Surrogate-model predictions

Hf0.5Zr0.5O2 in hafnia's polar orthorhombic form, with Hf and Zr in alternate (001) planes, Sc substituting for Hf immediately neighbouring La at a site normally held by Zr by surrogate HSE06 → binding energy (positive if they attract) (La_Zr(+1) + Sc_Hf(0) → La_Zr–Sc_Hf(+1)) 1.1 eV
bixbyite Y2O3, Zn replacing an Y atom next to a V_Y vacancy by ML-predicted HSE06 → association energy for Zn_Y(0) + v_Y(0) → Zn_Y–v_Y(0) 1.36 eV
rock-salt MgO, nearest-neighbour configuration of the Hf-on-Mg substitution and the Li_Mg substitutional defect by surrogate HSE06 → binding energy when E_F lies at the valence band's top 0.61 eV
rhombohedral LaAlO3, substitutional Ba on the Al sublattice next to Y in place of one Al atom by surrogate HSE06 → equilibrium binding energy at the conduction band's bottom 0.09 eV